Estimates for ideal, clean interfaces

| crystal | method | remark | work of separation W_sep [J/m^2] |
|---|---|---|---|
| NiTe2(0001) [P-3m1]/SrTe(100) [Fm-3m] interface | ML-estimated r2SCAN+rVV10 | this method failed a lab check: work of separation | 0.4 |